Estimated by a model fitted to DFT

ML-HSE06 gives Cl in place of one S atom next to a W atom occupying a Mo site in bulk 2H-MoS2 a binding energy (positive if they attract) (Fermi level at the conduction band's bottom) of 0.06 eV.
surrogate HSE06 predicts that a complex of a C_i interstitial and a Li atom at an interstitial site in 4H-SiC has a binding energy for C_i(-2) + Li_i(+1) → C_i–Li_i(-1) of 2.7 eV.